## InP/GaAs0.8125P0.1875 on GaAs(001)
ML-HSE06 + SOC results
remark: this method failed a lab check
valence band offset Ev(InP) − Ev(GaAs0.8125P0.1875): -0.2 eV